Estimates from a network trained on simulations for real and hypothetical materials (not simulated directly).

Formula  Space group  System  Method  Remark  Transition level above valence band (0/-1) [eV]
AgZnPS4  Pna21  lithium-on-zinc substitution  ML-HSE06  further charges may be stable  0.29
Ag2In2SeS3  C2  N on S's site  ML-HSE06  further charges may be stable  0.54
gallium(III) phosphate  P3121  magnesium-on-gallium substitution  ML-DD-RSH-CAM  further charges may be stable  3.12
Ca3Ge2As4  P21/c  sulfur-on-arsenic substitution  ML-r2SCAN with HSE06 band edges  further charges may be stable  1.13
BaF2  Pnma  Y on Ba's site  ML-r2SCAN with HSE06 band edges  further charges may be stable  8.62
BaSm2PtO5  P4/mbm  Mg on Sm's site  ML-HSE06  further charges may be stable; 4f levels left out  0.41
Hf2N2Se  P63/mmc  vanadium-on-hafnium substitution  ML-HSE06  further charges may be stable  0.65
Zn4(P2S6)3  C2/m  Sb on S's site  ML-r2SCAN+rVV10 with HSE06 band edges  further charges may be stable  1.62
ordered CdSiAs0.5P1.5  C2  lithium-on-cadmium substitution  ML-DD-RSH-CAM  further charges may be stable  0.00
YGaO3  Pnma  calcium-on-yttrium substitution  ML-DD-RSH-CAM  further charges may be stable  1.55
Sr2DyNbO6  P21/c  Mo on Nb's site  ML-HSE06  further charges may be stable; 4f levels left out  4.02
ordered In0.5Al0.5P  P-4m2  carbon-on-phosphorus substitution  ML-r2SCAN with HSE06 band edges  further charges may be stable  0.06
rhodium diphosphide  P21/c  oxygen-on-phosphorus substitution  ML-DD-RSH-CAM  further charges may be stable  0.62
Be3Zn2Ag2SnS8  P-1  antimony-on-tin substitution  ML-HSE06  further charges may be stable  1.67
In2GeSe  I-42d  Cl on Se's site  ML-HSE06  further charges may be stable  0.79
Dy3CrO6  R-3  native oxygen interstitial  ML-r2SCAN with HSE06 band edges  further charges may be stable; 4f levels left out  1.75